Surrogate-model predictions

When an interstitial H atom next to an interstitial vanadium atom in Si-I is calculated with ML-estimated HSE06 hybrid DFT, the binding energy of the complex (energy released on pairing) for Fermi energy at the conduction band edge is 1.69 eV.

When a complex of the Re-on-Hf substitution and an extra Cu atom between lattice sites at nearest-neighbour separation in ferroelectric orthorhombic HfO2 is calculated with ML-predicted HSE06, the neutral-state association energy is 1.53 eV.